Surrogate-model predictions for materials that may not exist

We ran ML-r2SCAN+rVV10 on trigonal CsLiZrCl$_6$ (P$\bar{3}$1c, #163) and found that its effective mass of a hole (m*$_h$) is 14.3 m_0. We ran ML-r2SCAN on triclinic Mg$_4$Nb$_2$O$_9$ (P$\bar{1}$, #2) and found that its effective mass of a hole (m*$_h$) is 4.8 m_0. When monoclinic Yb(NH$_3$)(H$_5$BN)$_2$ (P2$_1$/c, #14) is calculated with ML-r2SCAN+rVV10, the effective mass of a hole (m*$_h$) is 30.3 m_0. When rhombohedral Ni$_2$CoV$_3$(PO$_4$)$_6$ (R3, #146) is calculated with ML-r2SCAN+U, the effective mass of a hole (m*$_h$) is 22.8 m_0. When triclinic Y$_2$Mn$_4$CdSe$_5$S$_3$ (P$\bar{1}$, #2) is calculated with ML-r2SCAN, the effective mass of a hole (m*$_h$) is 1.36 m_0. When monoclinic YGeF$_7$ (P2$_1$/c, #14) is calculated with ML-r2SCAN, the effective mass of a hole (m*$_h$) is 20.8 m_0. When rhombohedral Tl$_3$MoO$_3$F$_3$ (R3, #146) is calculated with ML-r2SCAN, the effective mass of a hole (m*$_h$) is 2.47 m_0. We ran ML-r2SCAN+U+rVV10 on TlPbTiCl6 (P1) and found that its effective mass of a hole (m*$_h$) is 6.9 m_0. We ran ML-r2SCAN on trigonal LaAlWO$_6$ (P$\bar{3}$1c, #163) and found that its effective mass of a hole (m*$_h$) is 2.63 m_0. We ran an ML model of a calculation of effective masses (r2SCAN on HSE06's structure, without spin-orbit coupling) on orthorhombic Li$_2$AgPO$_4$ (Pmn2$_1$, #31) and found that its average hole effective mass is 3.3 m_0. When cubic Sr$_3$SnO$_4$ (Pm$\bar{3}$, #200) is calculated with ML-r2SCAN, the effective mass of a hole (m*$_h$) is 0.70 m_0. When orthorhombic ScGeNbO$_6$ (Pbca, #61) is calculated with ML-r2SCAN, the effective mass of a hole (m*$_h$) is 3.6 m_0. When hexagonal Ba$_3$Mg$_4$ZnSe$_4$O$_4$ (P6$_3$mc, #186) is calculated with ML-r2SCAN, the effective mass of a hole (m*$_h$) is 1.58 m_0. We ran ML-r2SCAN on triclinic SrZrGeO$_5$ (P$\bar{1}$, #2) and found that its effective mass of a hole (m*$_h$) is 3.4 m_0. When tetragonal MgHgZn$_2$Te$_4$ (I$\bar{4}$2m, #121) is calculated with ML-r2SCAN+rVV10, the effective mass of a hole (m*$_h$) is 0.58 m_0. When monoclinic Mn$_2$Sb$_2$S$_5$ (C2/m, #12) is calculated with ML-r2SCAN+rVV10, the effective mass of a hole (m*$_h$) is 0.72 m_0. When Cs3Gd2Br9 (P63/mmc) is calculated with ML-r2SCAN+U+rVV10, the effective mass of a hole (m*$_h$) is 2.30 m_0. When monoclinic TlPtF$_6$ (C2/m, #12) is calculated with ML-r2SCAN, the effective mass of a hole (m*$_h$) is 5.2 m_0. We ran ML-r2SCAN+U on triclinic FeCo$_2$Tc$_3$F$_{18}$ (P$\bar{1}$, #2) and found that its effective mass of a hole (m*$_h$) is 22.4 m_0. We ran ML-r2SCAN+U on Rb4LuIn2Fe3Ag2O12 (P-1) and found that its effective mass of a hole (m*$_h$) is 5.1 m_0. When triclinic Cs$_2$ZnAg$_{28}$Sn$_5$Te$_{22}$ (P$\bar{1}$, #2) is calculated with ML-r2SCAN+rVV10, the effective mass of a hole (m*$_h$) is 0.80 m_0. We ran ML-r2SCAN on trigonal Sr$_{20}$TiO$_{21}$ (P$\bar{3}$, #147) and found that its effective mass of a hole (m*$_h$) is 23.6 m_0. When Tl2CdBr4 (Pbam) is calculated with ML-r2SCAN+rVV10, the effective mass of a hole (m*$_h$) is 1.06 m_0. We ran ML-r2SCAN+rVV10 on monoclinic C$_4$H$_2$N$_2$O$_2$STl$_2$ (P2$_1$/c, #14) and found that its effective mass of a hole (m*$_h$) is 3.02 m_0.